Surrogate-model predictions

I-42d AgInS2(110) on R-3m CsICl2(01-12) was studied in surrogate r2SCAN+rVV10, where its interfacial work of separation equals 0.36 J m-2. a film of tetragonal CuGaSe2(110) on tetragonal BaHI(001) was studied in surrogate r2SCAN+rVV10, where its interfacial work of separation equals 0.18 J m-2. Within surrogate r2SCAN+rVV10, a film of cubic MgAg(110) on cubic GaAs(110) (remark: this method failed a lab check: work of separation) is found to have an interfacial work of separation of 1.33 J m-2. Within surrogate r2SCAN+rVV10, a film of tetragonal CoPt(001) on monoclinic ZrTe3(001) is found to have an interfacial work of separation of 1.81 J m-2. a film of orthorhombic CsPbBr3(010) on tetragonal PrOCl(001) was studied in surrogate r2SCAN+rVV10, where its interfacial work of separation equals 0.38 J m-2. Within surrogate r2SCAN+rVV10, a film of orthorhombic SrSn(010) on hexagonal Pd2Ge(10-10) is found to have an interfacial work of separation of 1.61 J m-2. a film of cubic TbHg(100) on cubic TbZn(111) was studied in surrogate r2SCAN+rVV10, where its interfacial work of separation equals 2.24 J m-2. Within surrogate r2SCAN+rVV10, a film of tetragonal AgAlS2(101) on orthorhombic PdSe2(001) is found to have an interfacial work of separation of 0.38 J m-2.